Surrogate-model predictions

formula	space group	case	functional	remark	result
β-Ga2O3	C2/m	Sr on Ga's site next to Ti on Ga's site	ML-predicted HSE06	shallow levels aren't counted	(+/0) level relative to the valence band maximum 0.6 eV
quartz (SiO2)	#154	defect pair of a zinc-for-silicon substitution and a copper interstitial	estimated HSE06	shallow levels aren't counted	(+/0) level relative to the valence band maximum 2.25 eV
cubic In2O3	-	defect pair of a molybdenum-for-indium substitution and a hydrogen interstitial	estimated HSE06	shallow levels aren't counted	(3+/2+) level relative to the valence band maximum 1.98 eV
monoclinic ZrO2	#14	defect pair of a carbon-for-oxygen substitution and a beryllium interstitial	ML-predicted HSE06	shallow levels aren't counted	(8+/6+) level relative to the valence band maximum 2.07 eV
β-Si3N4	P63/m	Br on N's site next to Cd on Si's site	estimated HSE06	shallow levels aren't counted	(2+/+) level relative to the valence band maximum 0.06 eV
wurtzite AlN	#186	defect pair of a molybdenum-for-aluminum substitution and the nitrogen self-interstitial	surrogate HSE06	shallow levels aren't counted	(+/0) level relative to the valence band maximum 2.33 eV
CaF2	Fm-3m	As on Ca's site next to interstitial vanadium (V, which isn't a vacancy)	ML-estimated HSE06	shallow levels aren't counted	(-/2-) level relative to the valence band maximum 7.6 eV
alpha-Al2O3	#167	defect pair of a chlorine-for-oxygen substitution and a nickel-for-aluminum substitution	ML-estimated HSE06	shallow levels aren't counted	(+/0) level relative to the valence band maximum 1.7 eV
diamond cubic Si	#227	defect pair of a chlorine interstitial and a manganese interstitial	ML-estimated HSE06	shallow levels aren't counted	(+/0) level relative to the valence band maximum 0.75 eV
sinoite (Si2N2O)	-	defect pair of a magnesium-for-silicon substitution and a carbon interstitial	surrogate HSE06	shallow levels aren't counted	(2-/4-) level relative to the valence band maximum 5.63 eV
BN	#216	defect pair of a nitrogen monovacancy and a fluorine interstitial	ML-estimated HSE06	shallow levels aren't counted	(0/-) level relative to the valence band maximum 5.24 eV
rutile SnO2	P42/mnm	Mg on Sn's site next to Ta on Sn's site	ML-estimated HSE06	shallow levels aren't counted	(+/0) level relative to the valence band maximum 0.52 eV